Estimated by a model fitted to DFT

## β-N4Si3 (space group P63/m, #176), Nb_Si-Nb_Si associate
ML-predicted hybrid DFT (HSE06) results
pair binding energy for Nb_Si (q = -1) + Nb_Si (q = 0) ⇌ (Nb_Si–Nb_Si) (q = -1) (energy released on pairing): 1.34 eV